compound	space group	system	functional	remark	result
Hf10S20Se6SnY6	C2/m	(001) surface plane	ML-r2SCAN	-	surface energy 0.0 J/m2
Y2Ni2O5	P21	-	ML-r²SCAN+U	without LO-TO splitting	highest zone-center phonon frequency 640 cm-1
glassy Si17.2Al16.5La2.9O63.4	-	-	ML-r2SCAN	a learned potential made the glass	predicted gap with tail states 4.3 eV
glassy zinc-germanium-antimony-tellurium (8 at.% Zn, 43 at.% Ge, 7 at.% Sb and 42 at.% Te)	-	-	ML-r²SCAN+rVV10	a learned potential made the glass	formation energy 0.0 eV/atom
monolayer PbI2 on PdBi2	-	-	ML-r²SCAN+rVV10	-	unrelaxed work of separation 0.2 J/m²
Ba3O15Ta4Ti	Pc	(010) surface plane	ML-r2SCAN	-	surface energy 1.1 J/m2
ordered Zn0.75Mg0.25Se	I-42m	selenium interstitial, growth conditions giving the lowest defect formation energy	ML-r²SCAN with HSE06 band edges	further charges may be stable	formation energy with Fermi level in mid gap 2.0 eV
Co3Cr2Ga3Mn2Sn4	C2/m	-	ML-r2SCAN	-	shear modulus 54 GPa
InPtTe4	C2/m	-	ML-r²SCAN+rVV10	-	shear modulus 22 GPa
NaMnSe4·H2O	Pnma	-	ML-r²SCAN+U and HSE06	-	static dielectric constant 9
Mg2O8Ti3	P4_332	-	ML-r2SCAN	-	mean linear thermal expansion at 300 K 6 ppm/K
CeY2N3	P-3m1	-	ML-r2SCAN	-	predicted band gap 0.0 eV
amorphous Ta66Si30Te4 oxide	-	-	ML-r2SCAN	a learned potential made the glass	static dielectric constant 12
Be3Se2Te	P3_1	-	ML-r²SCAN+rVV10	-	shear modulus 52 GPa
AgZn gate on HfO2	-	-	ML-r2SCAN	a learned potential made the glass; this method failed a lab check	effective work function 3.9 eV
Ir2Si/ZnO (0001) interface	-	-	ML-r2SCAN	-	interface energy 0.5 J/m²
In0.8125Al0.1875Sb/In0.5625Al0.3125Ga0.125Sb heterojunction, coherently strained to (001)-oriented In0.9375Ga0.0625Sb	-	-	ML-HSE06 + spin-orbit coupling	this method failed a lab check	hole barrier from the first layer into the second 0.0 eV
SrTiO3 (100) (Pm-3m) on MgAl2O4 (111) (Fd-3m), fit 2	-	-	ML-r²SCAN+rVV10 with HSE06 band edges	-	valence offset (film less substrate) 0.4 eV
BiGaO3/BaHf0.25Ge0.75O3 heterojunction, coherently strained to (001)-oriented SrTiO3	-	-	an ML model of a dielectric-dependent hybrid + spin-orbit coupling	this method failed a lab check	electron barrier from the first layer into the second -0.4 eV
In0.8125Al0.1875As/Zn0.4375Cd0.5Mg0.0625Se heterojunction, coherently strained to (110)-oriented InAs	-	-	ML-HSE06 + spin-orbit coupling	this method failed a lab check	electron barrier from the first layer into the second 0.2 eV
crystalline CuBa gate on HfO2	-	-	ML-r2SCAN	a learned potential made the glass; this method failed a lab check	effective work function 3.3 eV
In0.25Ga0.75As0.125Sb0.875/In0.875Ga0.125As0.8125Sb0.1875 heterojunction, coherently strained to (001)-oriented GaSb	-	-	ML-HSE06 + spin-orbit coupling	this method failed a lab check	hole barrier from the first layer into the second 0.4 eV
AsO5Sb	P-42_1m	-	ML-r2SCAN	-	predicted band gap 2.5 eV
K(110) on TiO2(110) (rutile structure)	-	-	ML-r²SCAN+rVV10	this method failed a lab check	work of separation 1.5 J/m²
glassy gallium-germanium-tellurium-selenium (14 at.% Ga, 18 at.% Ge, 50 at.% Te and 18 at.% Se)	-	-	an ML model of a learned potential	-	density 5.1 g/cm³
HfMo2 on H-terminated diamond(110)	-	-	ML-r2SCAN	-	interface energy 1.7 J/m²
Au (110)–1L SnO interface	-	-	ML-r²SCAN+rVV10 with HSE06 band edges	this method failed a lab check	electron barrier 1.6 eV
BaO3Zr	Amm2	Va(O) migration, ion charge: -2, path: the easiest	ML-HSE06 on a learned potential's paths	-	migration barrier 0.6 eV
InNbO6Zr	P4_2nm	-	ML-r2SCAN	-	formation energy -2.9 eV/atom
NbNiO6Sb	P-31c	-	ML-r²SCAN+U	-	predicted band gap 3.0 eV
glassy Ta20.4Mg7.1Si4.8O67.7	-	-	an ML model of a learned potential	-	density 5.8 g/cm³
glassy indium-germanium-antimony-tellurium (12 at.% In, 5 at.% Ge, 25 at.% Sb and 58 at.% Te)	-	-	ML-r²SCAN+rVV10	a learned potential made the glass	formation energy -0.1 eV/atom